{"compound": "(211) Ca₃Ni₄Ga₄ surface", "space_group": "I4̄3m", "method": "ML-DFT (r2SCAN)", "surface formation energy [J/m2]": 1.30}
{"compound": "(001) AlZr₃S₆ surface", "space_group": "I4₁/amd", "method": "ML-r²SCAN+rVV10", "surface formation energy [J/m2]": 0.57}
{"compound": "(111̄) Fe₂TeO₆ surface", "space_group": "Pc", "method": "ML-DFT (r2SCAN)", "surface formation energy [J/m2]": 1.05}
{"compound": "(010) SrAu₂SnSe₄ surface", "space_group": "C222₁", "method": "ML-r²SCAN+D4", "surface formation energy [J/m2]": 0.33}
{"compound": "(211) Ag₃In₂Sb₅ surface", "space_group": "I4̄3m", "method": "ML-r²SCAN+rVV10", "surface formation energy [J/m2]": 0.57}
{"compound": "(131) Y₂Zn₂Ga surface", "space_group": "C2/m", "method": "ML-DFT (r2SCAN)", "surface formation energy [J/m2]": 1.19}
{"compound": "(011̄5) Sc₂ZrC₂ surface", "space_group": "R3̄m", "method": "ML-DFT (r2SCAN)", "surface formation energy [J/m2]": 1.44}
{"compound": "Ba5TaN6", "space_group": "C2/m", "system": "(131) surface", "method": "ML-DFT (r2SCAN)", "surface formation energy [J/m2]": 0.42}
{"compound": "(001) CaPr₃TaO₉ surface", "space_group": "Cmcm", "method": "ML-DFT (r2SCAN)", "surface formation energy [J/m2]": 0.95}
{"compound": "(010) ZnPtBr₆ surface", "space_group": "P1", "method": "ML-DFT (r2SCAN)", "surface formation energy [J/m2]": 0.06}
{"compound": "(101̄4) Sc₃TiO₆ surface", "space_group": "R3̄", "method": "ML-r²SCAN+U", "surface formation energy [J/m2]": 1.39}
{"compound": "Zn2Co", "space_group": "I4/mcm", "system": "(321) surface", "method": "ML-DFT (r2SCAN)", "surface formation energy [J/m2]": 1.43}
{"compound": "Mg(NbO3)2", "space_group": "Pa-3", "system": "(111) surface", "method": "ML-DFT (r2SCAN)", "surface formation energy [J/m2]": 0.77}
{"compound": "(112) Ta₂TiPd₄Rh₄Au₂ surface", "space_group": "P2₁/m", "method": "ML-DFT (r2SCAN)", "surface formation energy [J/m2]": 1.91}
{"compound": "(001) Zr₃RhSe surface", "space_group": "Cmcm", "method": "ML-DFT (r2SCAN)", "surface formation energy [J/m2]": 1.49}
{"compound": "(010) Cu₂ZnGeTeS₃ surface", "space_group": "Cm", "method": "ML-r²SCAN+rVV10", "surface formation energy [J/m2]": 0.64}